These calculated values have been blurred a little, so none is exact

m-hafnium oxide, F-In pair (F_O–In_Hf) / approximate DFT-HSE06 / (0/+1) donor level above the valence band 0.47 eV